Estimated by a model fitted to DFT

Compound, Case, Theory, Remark, Transition level below conduction band (+1/0) [eV]
baddeleyite (zirconium(IV) oxide), Sr at the Zr position complexed with Cu in an interstitial position, ML-predicted HSE, shallow levels aren't counted, 4.24